All values below are estimates from a machine-learned model of what the named method would give, not calculations or measurements. Some random noise has been added.

What does ML-estimated r2SCAN give for the relaxed separation work (lower of the values for leaving the impurity on the film or on the substrate) of the Au(111)/B-type pentoxide-type Nb₂O₅(111) stack with 0.36 ML of oxygen between the layers (remark: not checked against measurements)? 0.4 J m⁻².
In the case of TiO2-ended cubic perovskite-type SrTiO₃(001) covered first with manganese at 0.62 monolayer coverage and then with Ni(001) (remark: not checked against measurements), the relaxed interfacial work of separation from ML-estimated r2SCAN is about 2.4 J m⁻².
For an overlayer of Tl(0001) on CrB-type NbB(111) with a sheet density of 8.5e14 carbon atoms per cm² at the buried interface (remark: this method has passed no lab check, and failed one on pairs that react), the ML-estimated r2SCAN+rVV10 relaxed separation work is 0.87 J m⁻².
For the Al(111)/Hf-ended aluminium diboride-type HfB₂(0001) interface with nitrogen at a coverage of 0.67 ML (remark: not checked against measurements), the relaxed work of separation (impurity left on the energetically preferred surface) expected from ML-estimated r2SCAN is about 2.3 J m⁻².
In ML-estimated r2SCAN+rVV10, the work of separation after relaxation associated with a layer of Ag(111) on a substrate of Ti-ended 211 MAX-type Ti₂SC(0001) with nitrogen at 4.8 atoms per nm² sandwiched between them (remark: this method has passed no lab check, and failed one on pairs that react) is about 1.85 J m⁻².
Within the ML-estimated r2SCAN approximation, the work of separation (relaxed separated slabs minus the joined interface, per unit area, with the impurity on its preferred side) for the Al(111)/Zr-ended aluminium diboride-type ZrB₂(0001) interface after the addition of nitrogen impurities at 1.2e15 cm⁻² (remark: not checked against measurements) takes the value 3.1 J m⁻².
Next is In(101) bonded to CrB-type VB(111) with 6.9e14 zirconium atoms per square centimetre in between (remark: not checked against measurements), where ML-estimated r2SCAN puts the interfacial work of separation at 2.2 J m⁻².
For HfO₂(1̄11) (baddeleyite type) covered first with oxygen at a coverage of 0.57 ML and then with Ru(0001) (remark: this method failed a lab check: a work of adhesion's change between two substrates), the impurity-modified work of separation expected from ML-estimated r2SCAN+rVV10 is about 1.2 J m⁻².
Applied to Ta(110) on bixbyite-type Sc₂O₃(110) with carbon at 3/4 monolayer coverage between them (remark: this method failed a lab check: a work of adhesion's change between two substrates), ML-estimated r2SCAN+rVV10 gives the relaxed adhesion energy (work per area to split the interface, minimized over which surface keeps the impurity) as about 1.14 J m⁻².
We consider La(111) on CrB-type TaB(111) with nitrogen at an areal density of 11.8 nm^-2 where the two meet (remark: this method has passed no lab check, and failed one on pairs that react), for which the ML-estimated r2SCAN+rVV10 work of separation after relaxation is 2.54 J m⁻².
For the relaxed film-substrate work of separation of the Al(001)/rock salt-type MgO(001) interface with oxygen impurities at 2.5e14 cm⁻² (remark: this method failed a lab check: a work of adhesion's change between two substrates), ML-estimated r2SCAN+rVV10 yields about 0.9 J m⁻².
The predicted impurity-modified work of separation for Ir(111)/spinel-type ZnAl₂O₄(001) with 5.4 chlorine atoms per square nanometre between film and substrate (remark: this method failed a lab check: a work of adhesion's change between two substrates), using ML-estimated r2SCAN+rVV10, is 0.37 J m⁻².
Turning to Pd(001) on W-ended CuAl2-type W₂B(001) with an amount of boron equivalent to 3/4 ML where the two meet (remark: this method has passed no lab check, and failed one on pairs that react), the ML-estimated r2SCAN+rVV10 interfacial work of separation amounts to 5.1 J m⁻².
The ML-estimated r2SCAN value of the work of separation for the In(101)/cubic perovskite-type SrMoO₃(110) interface with an amount of aluminum equivalent to 0.33 ML (remark: not checked against measurements) is 1.3 J m⁻².
